Values estimated by a neural network

1. 1L SnS/TiTe$_2$ interface: ML-r²SCAN+rVV10 with HSE06 band edges (remark: this method failed a lab check) electron barrier 1.72 eV
2. 1L WSi$_2$N$_4$/Ni (111) interface: ML-r²SCAN+rVV10 with HSE06 band edges (remark: this method failed a lab check) electron barrier 0.78 eV
3. 1L InSe/ZrSiSe interface: ML-r²SCAN+rVV10 with HSE06 band edges (remark: this method failed a lab check) electron barrier 0.83 eV
4. 1L phosphorene/Cu (110) interface: ML-r²SCAN+rVV10 with HSE06 band edges (remark: this method failed a lab check) electron barrier 0.44 eV
5. 1L PbI$_2$/Au (111) interface: ML-r²SCAN+rVV10 with HSE06 band edges (remark: this method failed a lab check) electron barrier 0.28 eV
6. 1L SnSe/Nb (110) interface: ML-r²SCAN+rVV10 with HSE06 band edges (remark: this method failed a lab check) electron barrier 0.73 eV
7. 1L MoSSe (Se side down)/Rh (100) interface: ML-r²SCAN+rVV10 with HSE06 band edges (remark: this method failed a lab check) electron barrier 1.04 eV
8. 1L PtS$_2$/TiTe$_2$ interface: ML-r²SCAN+rVV10 with HSE06 band edges (remark: this method failed a lab check) electron barrier 0.79 eV
9. 1L MoSSe (S side down)/Cd (0001) interface: ML-r²SCAN+rVV10 with HSE06 band edges (remark: this method failed a lab check) electron barrier 0.17 eV
10. 1L SnSe/CoSi$_2$ (110) interface: ML-r²SCAN+rVV10 with HSE06 band edges (remark: this method failed a lab check) electron barrier 0.90 eV
11. 1L MoSi$_2$N$_4$/Cu (111) interface: ML-r²SCAN+rVV10 with HSE06 band edges (remark: this method failed a lab check) electron barrier 0.60 eV
12. 1L BiOCl/Mo (111) interface: ML-r²SCAN+rVV10 with HSE06 band edges (remark: this method failed a lab check) electron barrier -0.55 eV
13. 1L Sb$_2$Te$_3$/Td-MoTe$_2$ interface: ML-r²SCAN+rVV10 with HSE06 band edges (remark: this method failed a lab check) electron barrier 0.32 eV
14. 1L WSe$_2$/Td-MoTe$_2$ interface: ML-r²SCAN+rVV10 with HSE06 band edges (remark: this method failed a lab check) electron barrier 1.21 eV
15. 1L MoSSe (Se side down)/Ni (100) interface: ML-r²SCAN+rVV10 with HSE06 band edges (remark: this method failed a lab check) electron barrier 0.94 eV
16. 1L PdS$_2$/Au (111) interface: ML-r²SCAN+rVV10 with HSE06 band edges (remark: this method failed a lab check) electron barrier 0.59 eV
17. 1L SnS/Nb$_2$CS$_2$ interface: ML-r²SCAN+rVV10 with HSE06 band edges (remark: this method failed a lab check) electron barrier 1.90 eV
18. monolayer phosphorene on Td-WTe2: ML-r²SCAN+rVV10 with HSE06 band edges (remark: this method failed a lab check) electron barrier 0.88 eV
19. 1L ZrS$_2$/VTe$_2$ interface: ML-r²SCAN+rVV10 with HSE06 band edges (remark: this method failed a lab check) electron barrier 0.27 eV
20. 1L MoTe$_2$/ZrTe$_2$ interface: ML-r²SCAN+rVV10 with HSE06 band edges (remark: this method failed a lab check) electron barrier 1.17 eV
21. 1L SnSe$_2$/PtTe$_2$ interface: ML-r²SCAN+rVV10 with HSE06 band edges (remark: this method failed a lab check) electron barrier 0.15 eV
22. monolayer MoSSe (Se side down) on TiTe2: ML-r²SCAN+rVV10 with HSE06 band edges (remark: this method failed a lab check) electron barrier 1.32 eV
23. monolayer phosphorene on ZrN(100): ML-r²SCAN+rVV10 with HSE06 band edges (remark: this method failed a lab check) electron barrier 0.12 eV
24. 1L SnO/AuAl$_2$ (111) interface: ML-r²SCAN+rVV10 with HSE06 band edges (remark: this method failed a lab check) electron barrier 1.62 eV